Machine-learning estimates, not calculations

* Ta₃Al₂C (110) [P4₁32]/Ti₃AlN (110) [Pm3̄m]: ML-predicted r2SCAN+rVV10 work of separation 4.59 J/m²
* AgMg (110) on top of ScN (001) (rock salt structure): ML-predicted r2SCAN+rVV10 (remark: this method failed its lab check) work of separation 1.03 J/m²
* RuO₂ (101) [P4₂/mnm]/WSi₂ (001) [I4/mmm]: ML-predicted r2SCAN+rVV10 work of separation 3.24 J/m²
* W₅Si₃ (100) [I4/mcm]/HfO₂ (001) [Pbca]: ML-predicted r2SCAN+rVV10 (remark: this method failed a lab check: work of separation) work of separation 1.69 J/m²